Estimates, from a fitted model

Columns: ML-estimated ΔH_f [eV/atom]; ML-estimated atomic volume [Å³]; ML-estimated Debye temperature Θ_D [K]
KNbO4 is -2.1 16.0 299
TmOF is -4.2 12.7 401
Na2CrS4 is -0.9 23 242
Ce0.9O2.975SrY0.1 is -3.5 15.6 406
HfHg is -0.23 20 206
Yb5Ga3 is -0.50 27 181
AuCoO3 is -0.74 11.0 341
As3Ga2 is -0.33 22 302
Ti0.98Zr0.02N0.93 is -1.8 9.7 839
V5N3 [P63/mcm] is -1.0 10.1 653
OSi2V2 is -1.1 12.3 571
SeCl2 is -0.34 29 137
InSi2 is 0.09 20 296
MnRuO4 is -1.5 10.1 567
Ti2Ni3Si4 [Cmce] is -0.71 12.8 578
TbFeSe3 is -1.2 22 229
TiTa2 is -0.02 18.0 210
CeC (cerium monocarbide) is -0.47 18.9 286
NaCo2O2 is -1.3 11.6 376
Mn0.6In2.4O4 is -1.9 12.8 405
Ho4Al23Ni6 is -0.52 16.5 467
MgH2F2O is -2.5 9.0 552
Li1.32In0.68 is -0.26 18.8 283
FeSeI is -0.35 27 166
Ni0.6Nb1.4O4 is -2.6 11.2 508
Cs3GaCl6 is -2.0 34 138
Sc2O2(TeO3) is -2.9 13.5 434
AgO2 is 0.08 12.1 308
RbH2ClO is -1.5 18.1 208
Cs2NiCl4 is -1.8 33 143
HoGaO3 is -3.1 11.6 495
Tb0.25Eu0.75FeO2.985 is -2.7 11.7 457